Please note that all values here are machine-learned estimates of the indicated method's results, not actual calculations or measurements. Some random noise has been added.

The table lists the ML-estimated HSE06 binding energy (positive if they attract) (between neutral defects) for an interstitial nitrogen atom paired with an interstitial nitrogen atom (N_i–N_i) in tungstenite (WS2) (P63/mmc) as 1.76 eV.
Going by ML-estimated r²SCAN, the segregation energy per dopant atom for substitutional bismuth in the interfacial region of ScNi5 (relaxed from COD 1523295)/SiGe(110) (remark: an idealized interface) should be -1.3 eV.
The pair binding energy (energy cost of separating the pair) for neutral pair from neutral constituents obtained with ML-estimated HSE06 for a substitutional fluorine impurity adjacent to a substitutional sodium impurity (F_{C}–Na_{C}) in diamond (C) is 7.15 eV.
In the ML-estimated HSE06 description of a defect pair of a Mg atom occupying a B lattice site and a P atom occupying a N lattice site in zinc-blende boron nitride, the pair binding energy (neutral defects, positive if bound) is 0.5 eV.
What does ML-estimated r²SCAN give for the segregation energy of interstitial sulfur at the junction of a-Mg0.8Al0.2O1.1 and Si(001) (remark: an idealized interface; a learned potential made the glass)? -2.6 eV.
Our ML-estimated r²SCAN estimate of the relaxed work of separation (cost per unit area of detaching the film, with the impurity on the more favourable face) for an overlayer of Ru(0001) on CdF2(111) with chromium at 1/2 monolayer coverage at the buried interface (remark: not checked against measurements) is about 1.6 J m⁻².
ML-estimated r²SCAN predicts the separation energy per unit area (after relaxation, impurity kept on the side that minimizes the energy) for an overlayer of Zn(0001) on AlF3(01-12) with 1.0e15 atoms/cm² of manganese at the buried interface (remark: not checked against measurements) to be about 0.2 J m⁻².
